Estimates, from a fitted model

For each compound: ML-estimated volume per atom V₀ [Å³]; ML-estimated melting point [kelvins]; ML-estimated Debye θ [K]
LaO$_3$PSr$_3$: 21, 2200, 341
AlB$_2$O$_6$Sc: 8.9, 1700, 844
CdCrO$_8$Te$_2$: 12.2, 1400, 384
Ba$_3$CaS$_9$Ta$_2$: 25, 1600, 251
monoclinic Ba$_2$Mn$_3$O$_{18}$S$_6$ (P2$_1$/c, monoclinic): 14.1, 1000, 330
Se$_2$Ti$_2$Zn$_3$: 17.1, 1500, 328
Ag$_4$CuO$_{12}$W$_3$: 13.3, 1100, 232
As$_3$FeLi$_2$O$_{12}$Ti: 12.1, 1200, 466
TbGd5CuO10: 13.6, 2100, 376
Ge$_{12}$Ho$_2$KRh$_{13}$: 16.0, 1700, 354
NPSr$_3$: 25, 1600, 325
BPb$_2$Rh$_3$SSe$_2$: 18.4, 1300, 229
monoclinic H$_2$O$_6$P$_2$SmV (C2/m, monoclinic): 12.1, 1200, 415
ZrH7C6Br4N: 15.8, 560, 183
Br$_3$C$_7$Zn: 21, 680, 164
Ni$_3$O$_6$W: 10.3, 1900, 478